Crystal & Space group & System & Method & Remark & Result \\
\hline
Cd4SeS3 & R3m & - & ML-DFT (r2SCAN) & - & electron effective mass 0.146 m_e \\
monoclinic TaW2ReS8 & Cm & (11-2) surface plane & ML-RPBE & - & adsorption energy of CO by RPBE -1.08 eV \\
HfS3 & Cmcm & interstitial H, in the growth that favours it most & ML-r2SCAN+rVV10 with HSE06 band edges & further charges may be stable & formation energy with Fermi level in mid gap 1.53 eV \\
melt-quenched amorphous SiO$_{2}$-Y$_{2}$O$_{3}$-La$_{2}$O$_{3}$ (molar ratio 65.8:20.8:13.4) & - & - & an ML model of a learned potential & - & density 4.17 g/cm³ \\
barium strontium zirconium oxide (BaSrZr$_{2}$O$_{6}$) & No. 121 & (100) surface & ML-DFT (r2SCAN) & - & surface energy 1.27 J/m2 \\
LaTe(100) deposited on SnO$_{2}$(110), lattice match 2 & - & - & ML-r2SCAN+rVV10 & this method failed a lab check & work of separation 2.02 J/m² \\
La$_{5}$Ag$_{3}$ intermetallic & No. 140 & - & ML-DFT (r2SCAN) & - & plasma frequency 2.20 eV \\
La3Ge & P42/n & (210) surface & ML-DFT (r2SCAN) & - & surface energy 0.87 J/m2 \\